# Output of a DFT surrogate for real and hypothetical materials (not simulated directly)

MgCo$_3$SiS$_3$O$_{12}$ (space group C2/c, monoclinic)
functional: ML-r²SCAN
mean energy of the longitudinal polar phonons: 61 meV

Rb$_2$ZrGe$_2$O$_7$ (space group C2/c, monoclinic)
functional: ML-r²SCAN
mean energy of the longitudinal polar phonons: 54 meV